ML-DFT (r2SCAN) predicts that the point defect V_Y^× in Y4Zn2S3N6 (space group P1) (in the yttrium-rich limit) has a formation energy of 7.7 eV. ML-DFT (r2SCAN) predicts that a neutral S vacancy in Y8As3S4 (space group C2/m) (S-rich) has a formation energy of 4.9 eV.